Mo₂GaC(101̄2)/AlGaN₂(010) [wurtzite (10-10)] stack by ML-r2SCAN+rVV10 with HSE06 band edges (remark: this method failed a lab check) -> Schottky barrier height for electrons 1.87 eV
wurtzite-stannite SnHgAg₂S₄, neutral S vacancy, S-rich limit by ML-HSE -> E_form 1.36 eV
a-Y₀.₃₆Sc₀.₃₇Si₀.₂₇O₁.₆₃₅ by ML-r²SCAN (remark: a learned potential made the glass) -> predicted band gap including tail states 4.35 eV
Ga₀.₈Si₀.₂ metallic glass by ML-r2SCAN+D3 (remark: a learned potential made the glass) -> ΔEf -0.55 eV per atom
orthorhombic YTeO₆N(010) surface (Cmce, No. 64) by ML-r2SCAN+rVV10 -> ionization energy 7.58 eV
AlSi7Te21Mo16As3 (P21) by ML-r2SCAN+rVV10 -> predicted E_gap 0.26 eV
KNbO3/KTa0.75Nb0.25O3 on NdScO3(001) by an ML model of a dielectric-dependent hybrid + SOC (remark: this method failed a lab check) -> hole barrier from KNbO₃ into KTa₀.₇₅Nb₀.₂₅O₃ 0.16 eV
Ni₅Ga₃ contact to Si(110), with In segregation by ML-r²SCAN -> energy per unit interface area 0.44 J m-2
FeInF3 (P-1) by ML-r2SCAN+U+rVV10 (remark: without LO-TO splitting) -> highest optical phonon frequency at Γ 410 cm^-1
In₀.₁₂₅Al₀.₂₅Ga₀.₆₂₅Sb/In₀.₆₈₇₅Al₀.₃₁₂₅As₀.₈₇₅Sb₀.₁₂₅ interface, strained to InAs (001) by ML-HSE06 + SOC (remark: this method failed a lab check) -> electron barrier from In₀.₁₂₅Al₀.₂₅Ga₀.₆₂₅Sb into In₀.₆₈₇₅Al₀.₃₁₂₅As₀.₈₇₅Sb₀.₁₂₅ -0.73 eV
monoclinic Sr₂CdGe₃P₆O₂₄ (C2/c, No. 15), migration of the O vacancy, ion charge: -2, path: the easiest by ML-r2SCAN on a learned potential's paths -> Em 0.90 eV
tetragonal In₂Zn₃Sc₆BaS₁₆ (P4₁, No. 76) by ML-r2SCAN and r2SCAN+rVV10 -> low-frequency dielectric constant 16.4
Ba4Bi2Se (I-42d), (213) surface by ML-r2SCAN+rVV10 -> surface energy σ 0.63 J m-2
trigonal InDySO₆ (P312, No. 149) by ML-r²SCAN -> bulk modulus B 174 GPa
Rb2Bi2V2WO12 (C2/c), (110) surface by ML-r²SCAN -> ionization energy 6.04 eV
Ba2Sr6LaAsS8 (P42/mnm), Ba vacancy by an ML model of the study of a defect (r2SCAN, against HSE06's band edges) (remark: further charges may be stable) -> defect formation energy at mid-gap under the most favorable growth conditions 1.37 eV
Sb(0001) on Sr-ended SrZrO3(101) (orthorhombic perovskite structure) by ML-r2SCAN+rVV10 with HSE06 band edges -> Schottky barrier height for electrons 3.15 eV
LuScGa3Bi3O12 (P63/m), Au on Lu's site by ML-r2SCAN with HSE06 band edges (remark: further charges may be stable) -> acceptor ionization energy (-/0) 1.69 eV
rhombohedral V₂CaBa₂O₈(011̄5) surface (R3̄m, No. 166), from the bulk band edges by ML-r²SCAN -> ionization energy 6.92 eV
orthorhombic Rh₆Ni₃Cu₄Co₃Zn₂ (Cmmm, No. 65) by ML-r²SCAN -> predicted E_gap 0.00 eV
monoclinic Hf₃Sr₂O₈ (C2/m, No. 12), Cr on the Hf site by ML-HSE (remark: further charges may be stable) -> (0/+) donor level above the valence band 1.35 eV
trigonal SnPrKTeSe₂ (P3m1, No. 156) by ML-r2SCAN+rVV10 -> electron band mass 0.53 m_e
tetragonal LiZr₄Si (P4/mcc, No. 124), neutral Li vacancy, Li-rich limit by ML-r²SCAN -> E_form 1.22 eV
monoclinic CuC₂N₈·H₂O(110) surface (C2/c, No. 15) by ML-RPBE -> ΔE_ads(OOH) at the RPBE level 4.62 eV